Approximate values: calculated results with some random noise added.

In the approximate hybrid DFT (HSE06) description of a hydrogen interstitial defect in ZnTe (zinc telluride) (F4̄3m, no. 216), the (+/−) level's depth below the conduction band minimum is 0.7 eV.
The energy per unit area to separate the interface into unrelaxed slabs obtained with approximate r²SCAN+rVV10 for monolayer WSe2 on Td-MoTe2 is 0.26 J/m^2.
The approximate r²SCAN+rVV10 with HSE06 band edges functional places the Schottky barrier to the valence band for bixbyite holmium oxide (100) with a cubic PtAl(100) overlayer (remark: this method failed a lab check: a barrier's change between two metals on one substrate; 4f levels left out) at 3.6 eV.
[approximate DFT (r2SCAN)] The impurity segregation energy (interface minus bulk Si₀.₅Ge₀.₅) for H as an interstitial at the interface of Si0.5Ge0.5 on Ge(001) (1.55×10¹⁴ per cm²) (remark: the alloy is an ordered stand-in) is 0.06 eV.
The approximate DFT (r2SCAN) number for the metastable (3−/4−) level relative to the valence band maximum of an aluminum vacancy complexed with a hydrogen interstitial defect in α-aluminium oxide (R3̄c, no. 167) (remark: the host may rearrange around v_Al–H_i(-4); v_Al–H_i(-4) may not be converged) is 5.70 eV.
System: carbon on the oxygen site complexed with magnesium on the gallium site in β-gallia (C2/m, no. 12); functional: approximate hybrid DFT (HSE06); E_b (positive means attraction) for neutral defects: 1.9 eV.
In this work, the acceptor ionization energy (0/−) for Sr on Zr's site next to Y on Zr's site in monoclinic ZrO2 (P21/c) (remark: the host may rearrange around Sr_Zr–Y_Zr(0); the host may rearrange around Sr_Zr–Y_Zr(-1)) at the approximate hybrid DFT (HSE06) level is 0.46 eV.
The E_b (positive means attraction) for Hf(Si)²⁻ + P(Si)⁻ ⇌ (Hf(Si)–P(Si))³⁻ that approximate hybrid DFT (HSE06) assigns to Hf on Si's site next to P on Si's site in β-Si3N4 (P63/m) (remark: some electrons of Hf_Si(-2) may be the host's own) is about 1.45 eV.
For the Ge₀.₅₃₁₂₅Si₀.₄₆₈₇₅/silicon interface on a (001) Si substrate, the conduction band lineup (second layer measured from the first layer) expected from approximate HSE06 with spin–orbit coupling is about 0.05 eV.
The approximate r²SCAN+rVV10 data give the work of separation for the tantalum(110)–hafnium oxide (1̄11) (baddeleyite type) interface (remark: this method failed a lab check: a work of adhesion's change between two substrates) as 1.9 J/m^2.
With exchange and correlation described by approximate r²SCAN with HSE06 band edges, the Schottky barrier to the conduction band for silicon(111) contacted by yttrium monosilicide, with Sn segregated at the interface (remark: this method failed its lab check) is about 0.1 eV.
In approximate DFT (r2SCAN), the work per unit area to separate the interface without relaxation associated with hafnium oxide with a FeNb metal gate (remark: a learned potential made the glass) is about 2.12 J/m^2.
Next is nitrogen on the oxygen site complexed with nitrogen on the oxygen site in anatase titania (remark: a level of N_O–N_O may be missing), where approximate hybrid DFT (HSE06) puts the E_b (positive means attraction) for neutral defects at about 1.7 eV.
Next is a vacancy of B next to interstitial H in h-BN (P63/mmc) (remark: v_B can rearrange into a lower defect), where approximate hybrid DFT (HSE06) puts the E_b (positive means attraction) for V(B)⁻ + Hᵢ⁻ ⇌ (V(B)–Hᵢ)²⁻ at about 4.35 eV.
System: Hf on La's site next to a vacancy of O in hexagonal La2O3 (P-3m1); functional: approximate DFT (r2SCAN); metastable (−/2−) level relative to the valence band maximum: 3.8 eV.
